Estimated by a model fitted to DFT

{"formula": "film of MnPd(101) on VB2(10-12)", "xc": "ML-r²SCAN+rVV10", "work of interfacial separation [J/m^2]": 3.61}
{"formula": "film of NiSb(10-10) on hexagonal Co(0001)", "xc": "ML-r²SCAN+rVV10", "work of interfacial separation [J/m^2]": 2.03}
{"formula": "film of AgIn5Se8(001) on NdOCl(001)", "xc": "ML-r²SCAN+rVV10", "work of interfacial separation [J/m^2]": 0.35}
{"formula": "Pnma PdGe(011) on P63/mmc Ti2GaN(0001)", "xc": "ML-r²SCAN+rVV10", "work of interfacial separation [J/m^2]": 3.64}
{"formula": "P63/mmc Pr(0001) on P-3m1 SrMg2Bi2(0001)", "xc": "ML-r²SCAN+rVV10", "remark": "this method failed a lab check: work of separation", "work of interfacial separation [J/m^2]": 1.45}
{"formula": "Cmcm Hf3AlN(001) on P42/mnm MgF2(110)", "xc": "ML-r²SCAN+rVV10", "remark": "this method failed a lab check: work of separation", "work of interfacial separation [J/m^2]": 0.89}
{"formula": "film of CrCl3(0001) on ZnTe(110)", "xc": "ML-r²SCAN+rVV10", "work of interfacial separation [J/m^2]": 0.18}
{"formula": "film of WC(10-10) on CdTe(100)", "xc": "ML-r²SCAN+rVV10", "remark": "this method failed a lab check: work of separation", "work of interfacial separation [J/m^2]": 0.64}
{"formula": "film of Co2FeAl(110) on PtSn(10-10)", "xc": "ML-r²SCAN+rVV10", "work of interfacial separation [J/m^2]": 2.71}
{"formula": "film of InNbO4(110) on GdGaO3(100)", "xc": "ML-r²SCAN+rVV10", "work of interfacial separation [J/m^2]": 2.35}
{"formula": "film of Fe(110) on ZnTiO3(0001)", "xc": "ML-r²SCAN+rVV10", "remark": "this method failed a lab check: a work of adhesion's change between two substrates", "work of separation (WoS) [J/m^2]": 1.38}
{"formula": "film of Nb(110) on Hf3Si2(100)", "xc": "ML-r²SCAN+rVV10", "work of interfacial separation [J/m^2]": 3.8}